Estimated by a model fitted to DFT

alpha-Al2O3 [R-3c, rhombohedral], Mn_Al–Sb_Al complex by estimated HSE06 → association energy (isolated defects minus complex) for Mn_Al′′ + Sb_Al′′ ⇌ (Mn_Al-Sb_Al)′′′′ -0.47 eV
hafnon (HfSiO4), Mg_Si–P_O complex by ML-HSE06 (remark: shallow levels aren't counted) → (+/−) CTL below the CBM 4.09 eV
wurtzite GaN [P6_3mc, hexagonal], Cl_N–H_i complex by ML-predicted HSE06 → association energy (isolated defects minus complex) for Cl_N^•• + H_i^• ⇌ (Cl_N-H_i)^••• -0.79 eV
rutile TiO2 [P4_2/mnm, tetragonal], Al_Ti–C_Ti complex by ML-estimated HSE06 → association energy (isolated defects minus complex) for neutral defects 0.51 eV
AlN [P6_3mc, hexagonal], diffusion of interstitial C, wurtzite, neutral by estimated r²SCAN → migration barrier 1.67 eV
zinc-blende CdTe, V_Te–Ni_i complex by estimated HSE06 → association energy (isolated defects minus complex) for V_Te^× + Ni_i^× ⇌ (V_Te-Ni_i)^× 0.58 eV
diamond cubic Si [Fd-3m], Se on Si's site next to interstitial Co by ML-estimated HSE06 (remark: shallow levels aren't counted) → (2+/+) CTL above the VBM 0.12 eV
B1 MgO, As_O–C_O complex by ML-estimated HSE06 (remark: shallow levels aren't counted) → (0/−) CTL above the VBM 3.54 eV
quartz (SiO2) [P3_221, trigonal], Li_Si–Na_i complex by surrogate HSE06 (remark: shallow levels aren't counted) → (2+/+) CTL above the VBM 0.22 eV
tetragonal SrTiO3, Ag_Ti–Si_Sr complex by ML-HSE06 → association energy (isolated defects minus complex) for Ag_Ti′ + Si_Sr^•• ⇌ (Ag_Ti-Si_Sr)^• 0.72 eV
3C-SiC, Cl_C–P_Si complex by ML-estimated HSE06 → association energy (isolated defects minus complex) for Cl_C^•• + P_Si^• ⇌ (Cl_C-P_Si)^••• -0.68 eV
beta-Ga2O3, As_O–Cl_O complex by ML-predicted HSE06 (remark: shallow levels aren't counted) → (+/0) CTL below the CBM 1.89 eV
monoclinic ZrO2 [P21/c], vacancy of Zr next to interstitial Na by surrogate HSE06 (remark: shallow levels aren't counted) → (+/−) CTL above the VBM 1.57 eV
HfO2 [Pca2_1, orthorhombic], Fe_Hf–Cu_i complex by estimated HSE06 → association energy (isolated defects minus complex) for Fe_Hf′ + Cu_i^• ⇌ (Fe_Hf-Cu_i)^× 0.76 eV
argutite (GeO2), C_O–Si_Ge complex by ML-predicted HSE06 (remark: shallow levels aren't counted) → (0/−) CTL below the CBM 1.29 eV
zinc-blende AlAs [F-43m, cubic], Ga_Al–La_Al complex by ML-predicted HSE06 → association energy (isolated defects minus complex) for Fermi energy at mid-gap 0.05 eV
alpha-SnO [P4/nmm, tetragonal], F_O–Mo_Sn complex by surrogate HSE06 → association energy (isolated defects minus complex) for neutral defects 0.05 eV
ZnS [F-43m, cubic], Zn-vacancy-assisted migration of Zn-site W, zinc-blende, -3 charge state by estimated r²SCAN → migration barrier 1.67 eV
ZB InP, Hf_In–Na_In complex by ML-estimated HSE06 → association energy (isolated defects minus complex) for neutral defects 1.61 eV
cubic Y2O3 [Ia-3, cubic], La_Y–Lu_Y complex by ML-HSE06 → association energy (isolated defects minus complex) for neutral defects 0.05 eV
bixbyite In2O3 [Ia-3], C on In's site next to interstitial F by ML-predicted HSE06 → association energy (isolated defects minus complex) for neutral defects 2.71 eV
diamond-cubic Ge [Fd-3m], Cl on Ge's site next to interstitial Cr by ML-HSE06 → association energy (isolated defects minus complex) for Fermi energy at the valence band edge 0.53 eV
YOF [R-3m, rhombohedral], diffusion of interstitial Mn, rhombohedral, +3 charge state by ML-estimated r²SCAN → migration barrier 1.76 eV
cubic BAs, Al_B–As_B complex by surrogate HSE06 → association energy (isolated defects minus complex) for neutral defects 0.09 eV